orthorhombic O4 Sr1 Zn3 [Pmn21] was studied in ML-DFT-r2SCAN, where its hole effective mass along the c axis equals 3.4 m₀.
Within ML-r²SCAN+rVV10, hexagonal F6 O1 Sr4 [P63/m] is found to have a hole effective mass along the c axis of 12.4 m₀.
orthorhombic Ba1 Cl2 O3 W1 Zn1 [Pnma] was studied in ML-DFT-r2SCAN, where its hole effective mass along the c axis equals 9.4 m₀.
Within ML-DFT-r2SCAN, triclinic Co1 K3 O6 Pu1 Rb2 [P-1] is found to have a hole effective mass along the c axis of 15.0 m₀.
Within ML-DFT-r2SCAN, orthorhombic Cu2 Sr1 Te2 [Pnma] is found to have a hole effective mass along the c axis of 1.25 m₀.
Within ML-DFT-r2SCAN, tetragonal Fe1 Ga1 Hg2 Se4 [I-4] is found to have a hole effective mass along the c axis of 1.56 m₀.
Within ML-r²SCAN+rVV10, Rb4ZnP2 [R-3m] is found to have a hole effective mass along the c axis of 3.8 m₀.
triclinic C4H12N2O8P2Ca2 [P1] was studied in ML-r²SCAN+rVV10, where its hole effective mass along the c axis equals 6.1 m₀.